According to ML-DFT-r2SCAN, Mg3RhAg2 (space group P4/mmm) has a permittivity at 633 nm (ε1) of -14.0. At the ML-DFT-r2SCAN level, La2CuIn3 (space group Fmmm) shows a permittivity at 633 nm (ε1) of 0.3. At the ML-DFT-r2SCAN level, Co2MnSn (space group #123) shows a permittivity at 633 nm (ε1) of 10.1. According to ML-DFT-r2SCAN, CdPtBa2 (space group #63) has a permittivity at 633 nm (ε1) of -2.8. According to ML-DFT-r2SCAN, AgSn3 (space group Cmmm) has a permittivity at 633 nm (ε1) of -31.1. According to ML-r2SCAN+rVV10, Ba2MgW (space group #160) has a permittivity at 633 nm (ε1) of -3.6. At the ML-DFT-r2SCAN level, Y7MgAl7Zn2Au6 (space group #129) shows a permittivity at 633 nm (ε1) of -2.5. At the ML-DFT-r2SCAN level, ordered SrGe0.25Si0.75 (space group #25) shows a permittivity at 633 nm (ε1) of 11.0. According to ML-DFT-r2SCAN, Pd5MoZr6 (space group #71) has a permittivity at 633 nm (ε1) of -4.9. At the ML-DFT-r2SCAN level, Hf4Ti3AlGa4N2 (space group #139) shows a permittivity at 633 nm (ε1) of 4.9. According to ML-r2SCAN+rVV10, Ba2Th3Sn2As6N (space group #65) has a permittivity at 633 nm (ε1) of 11.8. According to ML-r2SCAN+rVV10, In4SbTe3 (space group #139) has a permittivity at 633 nm (ε1) of 7.4. According to ML-DFT-r2SCAN, Y12Sc2In3Si2Au13 (space group #160) has a permittivity at 633 nm (ε1) of -0.3. At the ML-DFT-r2SCAN level, Na4IrRh3O12 (space group P4mm) shows a permittivity at 633 nm (ε1) of 0.9. At the ML-DFT-r2SCAN level, La2CuMg (space group #123) shows a permittivity at 633 nm (ε1) of -5.2. According to ML-DFT-r2SCAN, Ca2AuSn7 (space group #99) has a permittivity at 633 nm (ε1) of -7.4. At the ML-DFT-r2SCAN level, Mg3Zr2 (space group #166) shows a permittivity at 633 nm (ε1) of -20.5. According to ML-DFT-r2SCAN, Nd6Er6Be2As5S5 (space group #187) has a permittivity at 633 nm (ε1) of 2.7. At the ML-DFT-r2SCAN level, Ti3CrCo2 (space group #65) shows a permittivity at 633 nm (ε1) of 8.4. At the ML-DFT-r2SCAN level, La4Pd3Al (space group #25) shows a permittivity at 633 nm (ε1) of -3.6. At the ML-DFT-r2SCAN level, CaTi2Ga9 (space group #191) shows a permittivity at 633 nm (ε1) of 3.4. At the ML-DFT-r2SCAN level, Sr2Zn5Al5 (space group #38) shows a permittivity at 633 nm (ε1) of -6.5. According to ML-DFT-r2SCAN, ErIrGe2 (space group Immm) has a permittivity at 633 nm (ε1) of 6.8. According to ML-DFT-r2SCAN, Y4NGaSe2 (space group #10) has a permittivity at 633 nm (ε1) of 2.8.